1. amorphous Ta60Al21La19 oxide: ML-r2SCAN with HSE06's shift (remark: a learned potential made the glass; this method failed a lab check) estimated Tauc gap 4.89 eV
2. glassy Al<sub>26.1</sub>Ta<sub>8.3</sub>Ti<sub>1.8</sub>O<sub>63.7</sub>: ML-r2SCAN with HSE06's shift (remark: a learned potential made the glass; this method failed a lab check) estimated Tauc gap 4.62 eV